Surrogate-model predictions

When Tc (0001) grown on hexagonal ZnS (0001)A [4H polytype] is calculated with surrogate r2SCAN+rVV10 (remark: this method failed a lab check: work of separation), the separation work is 2 J/m2.
We ran surrogate r2SCAN+rVV10 on I4/mcm Nb5Si3(110) on Im-3m Ra(110) and found that its separation work is 1.7 J/m2.
When Co$_{2}$Si (001) grown on Pt (100) is calculated with surrogate r2SCAN+rVV10, the separation work is 4.6 J/m2.
We ran surrogate r2SCAN+rVV10 on Ag (100) grown on VIr$_{3}$ (100) and found that its separation work is 3.6 J/m2.
We ran surrogate r2SCAN+rVV10 on Ti$_{5}$Al$_{2}$C$_{3}$ (0001) grown on Ta (111) and found that its separation work is 3.9 J/m2.
We ran surrogate r2SCAN+rVV10 on Pt$_{3}$Ge$_{2}$ (001) grown on TiSi (001) and found that its separation work is 2.5 J/m2.
We ran surrogate r2SCAN+rVV10 on ZrS (001) grown on Ni$_{2}$Si (101) and found that its separation work is 1.4 J/m2.
We ran surrogate r2SCAN+rVV10 on MnPt (101) grown on Ru (10$\bar{1}$1) and found that its separation work is 4.6 J/m2.
We ran surrogate r2SCAN+rVV10 on Pt$_{2}$Ge (10$\bar{1}$1) grown on Ag$_{2}$GeS$_{3}$ (110) (remark: this method failed a lab check: work of separation) and found that its separation work is 1.6 J/m2.
When ThNi$_{2}$ (10$\bar{1}$0) grown on CaGe$_{2}$O$_{5}$ (10$\bar{1}$) is calculated with surrogate r2SCAN+rVV10 (remark: this method failed a lab check: work of separation), the separation work is 2.6 J/m2.
We ran surrogate r2SCAN+rVV10 on Ni$_{3}$N (0001) grown on β-W (111) and found that its separation work is 5.4 J/m2.
We ran surrogate r2SCAN+rVV10 on ScPt$_{3}$ (110) grown on Cu$_{2}$HgGeS$_{4}$ (001) (remark: this method failed a lab check: work of separation) and found that its separation work is 2 J/m2.